R-3m RbErO2(0001) on I41/amd YPO4(110) / ML-r2SCAN+rVV10 (remark: this method failed a lab check) / work of separation 0.19 J/m²
Pnnm CaCl2(010) on Pm-3m Sr3BiN(110) / ML-r2SCAN+rVV10 (remark: this method failed a lab check) / work of separation 0.38 J/m²
F4̄3m GaN (111)B grown on Fm3̄m Li₂O (111) / ML-r2SCAN+rVV10 (remark: this method failed a lab check) / work of separation 1.96 J/m²
P4₂/mnm MoO₂ (100) grown on R3̄m KBiS₂ (101̄4) / ML-r2SCAN+rVV10 (remark: this method failed a lab check) / work of separation 0.39 J/m²